Estimates, from a fitted model

# ML-estimated formation enthalpy [eV atom⁻¹]; ML-estimated Debye temperature θ_D [kelvin]
CsO3 = -0.68 152
Ag3WN3 = 0.17 178
HMoNa3O3 = -1.6 353
Fe0.9Mn0.1Au = 0.03 236
Ag6DyNO25Te6 = -1.0 269
F8Mn3Sn = -2.8 328
NNa3S3W = -0.9 218
IrNi2Si = -0.46 308
Eu4GeO8 = -3.2 379
BaMg5 = -0.06 284
TiH1.2Ge0.3 = -0.54 577
ScTm = -0.11 231
Cs2Se = -1.3 114
Al4Cl28Pd2Sn3 = -1.3 158
SmBi12 = -0.13 117
F6Na2Pt = -2.3 271